Crystal; Space group; Functional; Remark; Result
AuCu contact to GaAs(001); -; ML-r2SCAN with HSE06 band edges; this method failed a lab check; electron injection barrier 0.7 eV
TlPbSbBr₆; P3̄1c; ML-r2SCAN+rVV10; -; effective mass of electrons 0.7 m_e